Machine-learning estimates for known or invented materials

[ML-r2SCAN+U] CuGa2O4 (copper(II) gallate) (P21/m, monoclinic), (12-2) slab, from the bulk band edges: IP = 6.32 eV
[ML-r2SCAN] NiV2O6 (nickel(II) metavanadate) (C2/m, monoclinic), (20-1) slab, from the bulk band edges: IP = 9.02 eV
[ML-HSE06] VCaOTe (P4/nmm, tetragonal), (102) slab, from the bulk band edges: IP = 3.89 eV
[ML-HSE06] SnMgAsP (Pm, monoclinic), (100) slab, from the bulk band edges: IP = 5.53 eV